ML-HSE06 gives N_S in monoclinic ordered CuGaSe0.5S1.5 (C2) (remark: further charges may be stable) a (0/-) charge transition level above the VBM of 0.26 eV.
ML-r2SCAN+rVV10 with HSE06 band edges predicts that Cd on Cu's site in Cu2ThSe3 (Cmcm) (remark: further charges may be stable) has a (0/-) charge transition level above the VBM of 1.64 eV.
ML-HSE06 gives K on Sc's site in KLi5Sc2Se2S4 (C2/m) (remark: further charges may be stable) a (0/-) charge transition level above the VBM of 0.34 eV.
ML-r2SCAN with HSE06 band edges predicts that As vacancy in CdAl4As4Se (R3m) (remark: further charges may be stable) has a (0/-) charge transition level above the VBM of 1.51 eV.
ML-r2SCAN with HSE06 band edges predicts that Vac_O in monoclinic Sr2NdNbO6 (P2_1/c) (remark: further charges may be stable; 4f levels left out) has a (0/-) charge transition level above the VBM of 4.51 eV.
ML-r2SCAN with HSE06 band edges gives N_O in cubic Ba2ScTaO6 (Fm-3m) (remark: further charges may be stable) a (0/-) charge transition level above the VBM of 1.79 eV.
ML-r2SCAN with HSE06 band edges predicts that Sn_Bi in tetragonal DyBi2O4I (P4/mmm) (remark: further charges may be stable; 4f levels left out) has a (0/-) charge transition level above the VBM of 1.25 eV.
ML-DD-RSH-CAM predicts that Fe_i in orthorhombic FeBeSi (Fdd2) (remark: further charges may be stable) has a (0/-) charge transition level above the VBM of 1.07 eV.
ML-r2SCAN+rVV10 with HSE06 band edges gives Hf_Y in triclinic Y7C2NI12 (P-1) (remark: further charges may be stable) a (0/-) charge transition level above the VBM of 1.96 eV.
ML-HSE06 predicts that Vac_Ti in monoclinic Zr8TiW2O24 (P2_1) (remark: further charges may be stable) has a (0/-) charge transition level above the VBM of 1.71 eV.
ML-HSE06 gives Al on Si's site in Be2SnSiAs4 (I-4) (remark: further charges may be stable) a (0/-) charge transition level above the VBM of 0.03 eV.
ML-r2SCAN with HSE06 band edges gives interstitial O in SrPdO3 (P212121) (remark: further charges may be stable) a (0/-) charge transition level above the VBM of 1.94 eV.